amorphous Ni88Ge12 oxide by ML-r2SCAN+rVV10 (remark: a learned potential made the glass) => E$_{form}$ -1.5 eV/atom